Surrogate-model predictions

Ca2Al2O5(010) [Ima2] grown on Ga2O3(01-12) [R-3c] / surrogate r²SCAN+rVV10 / work of separation (WoS) 2.02 J/m²
MoO2(001) [P4_2/mnm] grown on MgPd(100) [Pm-3m] / surrogate r²SCAN+rVV10 / work of separation (WoS) 2.15 J/m²
I4/mcm Nb5Si3(100) on Cmcm TiSi2(010) / surrogate r²SCAN+rVV10 / work of separation (WoS) 4.63 J/m²
BaSnF6(11-20) [R-3] grown on Cr2O3(0001) [R-3c] / surrogate r²SCAN+rVV10 / work of separation (WoS) 0.49 J/m²
AuZn(111) [Pm-3m] grown on Ba3SnO(111) [Pm-3m] / surrogate r²SCAN+rVV10 / work of separation (WoS) 2.16 J/m²
ErMg(100) [Pm-3m] grown on Hf2Si(211) [I4/mcm] / surrogate r²SCAN+rVV10 / work of separation (WoS) 2.66 J/m²
BiTi8O7(010) [Cmmm] grown on TaIr3(100) [Pm-3m] / surrogate r²SCAN+rVV10 / work of separation (WoS) 3.59 J/m²
Fm-3m Au(110) on Pm-3m HoTl(110) / surrogate r²SCAN+rVV10 / work of separation (WoS) 2.85 J/m²
Ho(10-10) [P6_3/mmc] grown on ScGe2(010) [Cmcm] / surrogate r²SCAN+rVV10 / work of separation (WoS) 3.19 J/m²
Cu2ZnGeSe4(001) [I-42m] grown on AgAuF4(100) [I4/mcm] / surrogate r²SCAN+rVV10 / work of separation (WoS) 0.51 J/m²
Cs(110) [Im-3m] grown on NbB2(10-11) [P6/mmm] / surrogate r²SCAN+rVV10 / work of separation (WoS) 0.91 J/m²
PbWO4(101) with a Mo(110) overlayer / surrogate r²SCAN+rVV10 (remark: this method failed a lab check: a work of adhesion's change between two substrates) / interfacial cleavage energy 0.85 J/m²
Ir2P(100) [Fm-3m] grown on NdTe(100) [Fm-3m] / surrogate r²SCAN+rVV10 / work of separation (WoS) 3.08 J/m²
NiAl(111) [Pm-3m] grown on Li2Te(111) [Fm-3m] / surrogate r²SCAN+rVV10 (remark: this method failed a lab check: work of separation) / work of separation (WoS) 1.01 J/m²
TiSe(10-10) [P6_3/mmc] grown on RbSmO2(10-11) [R-3m] / surrogate r²SCAN+rVV10 (remark: this method failed a lab check: work of separation) / work of separation (WoS) 0.46 J/m²
IrO2(101) [P4_2/mnm] grown on BaI2(001) [Pnma] / surrogate r²SCAN+rVV10 (remark: this method failed a lab check: work of separation) / work of separation (WoS) 0.83 J/m²
Cr(100) [Im-3m] grown on PrOCl(001) [P4/nmm] / surrogate r²SCAN+rVV10 (remark: this method failed a lab check: work of separation) / work of separation (WoS) 0.53 J/m²
ZnO(0001)A [P6_3mc] grown on ZrO2(111) [Fm-3m] / surrogate r²SCAN+rVV10 / work of separation (WoS) 1.77 J/m²
P63/mmc Tc(0001) on P6/mmm VB2(10-11) / surrogate r²SCAN+rVV10 / work of separation (WoS) 4.42 J/m²
CoAl(110) [Pm-3m] grown on TbTe(100) [Fm-3m] / surrogate r²SCAN+rVV10 / work of separation (WoS) 1.66 J/m²
MoC(11-20) [P-6m2] grown on Cr(110) [Im-3m] / surrogate r²SCAN+rVV10 / work of separation (WoS) 4.34 J/m²
O-terminated PtCoO2(01−11) with an In(101) overlayer / surrogate r²SCAN+rVV10 (remark: this method has passed no lab check, and failed one on pairs that react) / interfacial cleavage energy 2.06 J/m²
ZnGeN2(010) [Pna2_1] grown on SiO2(001) [P4_32_12] / surrogate r²SCAN+rVV10 / work of separation (WoS) 2.7 J/m²
HfRu(110) [Pm-3m] grown on TiAl3(001) [I4/mmm] / surrogate r²SCAN+rVV10 / work of separation (WoS) 3.79 J/m²
B(10-11) [R-3m] grown on Y2Si2O7(010) [C2/m] / surrogate r²SCAN+rVV10 / work of separation (WoS) 2.29 J/m²
YbHg(100) [Pm-3m] grown on ZnCN2(110) [I-42d] / surrogate r²SCAN+rVV10 (remark: this method failed a lab check: work of separation) / work of separation (WoS) 1.41 J/m²
RuO2(110) [P4_2/mnm] grown on NdCd(110) [Pm-3m] / surrogate r²SCAN+rVV10 / work of separation (WoS) 3.97 J/m²
SrTiO3(110) [Pm-3m] grown on Li3N(10-10) [P6/mmm] / surrogate r²SCAN+rVV10 / work of separation (WoS) 0.91 J/m²
Ho(0001) [P6_3/mmc] grown on K2SO4(001) [Pnma] / surrogate r²SCAN+rVV10 (remark: this method failed a lab check: work of separation) / work of separation (WoS) 0.47 J/m²
Pa-3 ZnSe2(110) on P42/mnm TiO2(110) / surrogate r²SCAN+rVV10 / work of separation (WoS) 0.89 J/m²
NiAl(110) on NbO(110) (niobium monoxide structure) / surrogate r²SCAN+rVV10 (remark: this method has passed no lab check, and failed one on pairs that react) / interfacial cleavage energy 2.75 J/m²
NiSi(011) with a Mg(0001) overlayer / surrogate r²SCAN+rVV10 (remark: this method has passed no lab check, and failed one on pairs that react) / interfacial cleavage energy 2.24 J/m²